Approximate values from a learned model for materials that may not exist

yttrium iron scandium oxide (YFeSc2O6) (Pna2_1) by ML-DFT-r2SCAN => formation energy -3.3 eV/atom
amorphous Ge70W21Al9 oxide by ML-r²SCAN+rVV10 (remark: a learned potential made the glass) => density 4.1 g/cm³